Values estimated by a neural network for materials that may not exist (not simulated directly):

| compound | symmetry | system | theory | remark | result |
|---|---|---|---|---|---|
| trigonal Au₄LaMg₄Sc₁₀Y | P3 | - | ML-DFT-r2SCAN | - | bulk modulus 63 GPa |
| Cu3Ni | I4/mmm | - | ML-DFT-r2SCAN | - | bulk modulus 179 GPa |
| Rb2YBiSe4 | P2/m | Rb migration by the vacancy mechanism, charge: 1, path: the easiest | ML-r2SCAN+rVV10 on a learned potential's paths | - | migration barrier 0.65 eV |
| orthorhombic Hg₈In₃K₃ | Immm | - | ML-r2SCAN+rVV10 | - | formation energy -0.22 eV/atom |
| single-layer HfS₂/Ta₂Se | - | - | ML-r2SCAN+rVV10 | - | unrelaxed work of separation 0.38 J/m² |
| Mg4Al3Ga3SO12 | P-1 | - | ML-DFT-HSE06 | - | predicted band gap 4.46 eV |
| Rb2LaUTe4 | P2/m | (131) surface | ML-r2SCAN+rVV10 | - | ionization potential 3.32 eV |
| AsSbSeS glass (atomic ratio As:Sb:Se:S = 31:46:17:6) | - | - | ML-r2SCAN+rVV10 | a learned potential made the glass | Young's modulus 28.4 GPa |
| SrAl2As2O7 | R32 | - | ML-DFT-r2SCAN | - | hole mass 6.3 m_e |
| cubic O₂₀ScV₂ | Fd3̄m | - | ML-DFT-r2SCAN | - | bulk modulus 31.8 GPa |
| Pd₅B₂(201) deposited on Bi₂Te₃(0001) | - | - | ML-r2SCAN+rVV10 | this method failed a lab check | work of separation 1.21 J/m² |
| K3NiGe2O9 | P-3m1 | - | ML-DFT-HSE06 | - | predicted band gap 0.05 eV |